A fitted model's guesses for materials that may not exist (not first-principles results).

CaB4S7 (#31), Li_Ca by ML-DD-RSH-CAM (remark: further charges may be stable) => acceptor ionization energy (0/-1) 0.58 eV
film of TaNi2 on Ge(110) by ML-r2SCAN => energy per unit interface area 0.81 J/m²
Ti6C5O(101) surface (#12) by an ML model of the study of adsorption in HSE06+D4 (starting from r2SCAN's structures) => adsorption energy of oxygen from HSE06 with the D4 dispersion correction 0.23 eV
C21H14N2O(101) surface (#4) by ML-PBEsol => IP 5.30 eV
Mg2CdZn2Te5 (I-4m2), Li on Mg's site by ML-HSE06 (remark: further charges may be stable) => acceptor ionization energy (0/-1) 0.14 eV
Fd-3m MgRh2O4(100) on I4/mmm Sr2TiO4(001) by ML-r2SCAN+rVV10 (remark: this method failed a lab check) => work of interfacial separation 1.79 J/m²
BiAgMg2S4 (#42), Mg_Ag, in the growth that favours it most by ML-r2SCAN with HSE06 band edges (remark: further charges may be stable) => formation energy with the Fermi level at midgap 0.02 eV
Fm-3m NbN(100) on Pnnm PtGe2(101) by ML-r2SCAN+rVV10 (remark: this method failed a lab check) => work of interfacial separation 1.82 J/m²
Mn2ThGe2 (#139) by ML-r2SCAN => K0 97 GPa
LuBZrAlOx glass (Lu:B:Zr:Al = 65:15:14:6) by ML-r2SCAN (remark: a learned potential made the glass) => zero-frequency dielectric constant 14.7
AlCuLiBS4 (#7) by ML-r2SCAN => predicted electronic band gap 2.86 eV
amorphous Si87Pb13 oxide by ML-r2SCAN+rVV10 (remark: a learned potential made the glass) => formation energy per atom (E_form) -2.83 eV atom⁻¹